Surrogate-model predictions

Q: What does ML-estimated HSE06 hybrid DFT give for a complex of a Sr-for-Al substitution and a Hf-for-Al substitution (SrAl–HfAl) in α-aluminum oxide (remark: shallow levels aren't counted)?
A: The transition level above valence band (+2/+1) is 0.49 eV.

Q: What does surrogate HSE06 hybrid DFT give for Sb on Ga's site next to a vacancy of Ga in wurtzite GaN in P63mc (remark: shallow levels aren't counted)?
A: The transition level above valence band (+2/+1) is 0.5 eV.

Task: estimate the ML-predicted HSE06 hybrid DFT result for a complex of a Ta-for-Hf substitution and a Fe-for-Hf substitution (TaHf–FeHf) in monoclinic hafnia (remark: shallow levels aren't counted).
Answer: transition level above valence band (+1/0) 0.9 eV

Q: What does ML-HSE06 hybrid DFT give for a complex of a P-for-O substitution and a Cl-for-O substitution (PO–ClO) in monoclinic zirconium dioxide (remark: shallow levels aren't counted)?
A: The transition level above valence band (0/-1) is 4.93 eV.

Task: estimate the ML-HSE06 hybrid DFT result for a complex of a vanadium-for-Si substitution and an Au-for-C substitution in 4H-silicon carbide (remark: shallow levels aren't counted).
Answer: transition level above valence band (0/-1) 1.68 eV

Task: estimate the surrogate HSE06 hybrid DFT result for a complex of a Si-for-N substitution and a Lu-for-B substitution (SiN–LuB) in h-boron nitride in P63/mmc, #194 (remark: shallow levels aren't counted).
Answer: transition level above valence band (0/-1) 3.36 eV

Q: What does surrogate HSE06 hybrid DFT give for Ag on Hf's site next to interstitial Cu in HfZrO4 in Pc (an ordered alloy) (remark: shallow levels aren't counted)?
A: The transition level above valence band (-2/-4) is 5.24 eV.